| Formula | Theory | Remark | Result |
|---|---|---|---|
| tetragonal ZnF₂(100)/cubic In₂O₃(100) | ML-r2SCAN+rVV10 with HSE06 band edges | - | VBM of ZnF₂ relative to In₂O₃ -1.9 eV |
| Pm-3m BaZrO3(100) on F-43m ZnTe(110) | ML-r2SCAN+rVV10 with HSE06 band edges | - | VBM of BaZrO₃ relative to ZnTe -2.0 eV |
| cubic LiCl(100)/cubic SnTe(100) | ML-r2SCAN+rVV10 with HSE06 band edges | - | VBM of LiCl relative to SnTe -3.9 eV |
| Cmcm SnSe(010) on P4mm BaTiO3(100) | ML-r2SCAN+rVV10 with HSE06 band edges | - | VBM of SnSe relative to BaTiO₃ 2.9 eV |
| Pnnm FeSe2(001) on P41212 TeO2(110), fit 4 | ML-r2SCAN+rVV10 with HSE06 band edges | - | VBM of FeSe₂ relative to TeO₂ 1.5 eV |
| tetragonal CdZnTe₂(100) [zincblende (110)]/tetragonal CuInSe₂(110) | ML-r2SCAN+rVV10 with HSE06 band edges | - | VBM of CdZnTe₂ relative to CuInSe₂ 0.0 eV |
| orthorhombic InOF(101)/rhombohedral RbErS₂(10-14) | ML-r2SCAN+rVV10 with HSE06 band edges | 4f levels left out | VBM of InOF relative to RbErS₂ -2.4 eV |
| R-3 CaSnO3(01-12) on F-43m InSb(111)A | ML-r2SCAN+rVV10 with HSE06 band edges | - | VBM of CaSnO₃ relative to InSb -3.6 eV |
| P-4m2 CdZnTe2(100) [zincblende (110)] on Pnma Ca2Si(001) | ML-r2SCAN+rVV10 with HSE06 band edges | - | VBM of CdZnTe₂ relative to Ca₂Si -1.0 eV |
| cubic BaO(100)/cubic ZnSe₂(100) | ML-r2SCAN+rVV10 with HSE06 band edges | - | VBM of BaO relative to ZnSe₂ 0.2 eV |
| Fddd RuAl2(001) on Fd-3m Si(110) | ML-r2SCAN+rVV10 with HSE06 band edges | - | VBM of RuAl₂ relative to Si 0.7 eV |
| β-Mg₂Si(111)/cubic SrN₂O₆(110) | ML-r2SCAN+rVV10 with HSE06 band edges | - | VBM of Mg₂Si relative to SrN₂O₆ 5.2 eV |
| cubic LiBr(100)/α-Li₂O(111) | ML-r2SCAN+rVV10 with HSE06 band edges | - | VBM of LiBr relative to Li₂O -1.5 eV |
| hexagonal CdSe(11-20)/hexagonal WS₂(0001) | ML-r2SCAN+rVV10 with HSE06 band edges | - | VBM of CdSe relative to WS₂ -0.6 eV |
| orthorhombic LaInO₃(110)/cubic GaAs(100) | ML-r2SCAN+rVV10 with HSE06 band edges | - | VBM of LaInO₃ relative to GaAs -2.8 eV |
| cubic BaF₂(110)/trigonal CaCd₂Sb₂(0001) | ML-r2SCAN+rVV10 with HSE06 band edges | - | VBM of BaF₂ relative to CaCd₂Sb₂ -5.9 eV |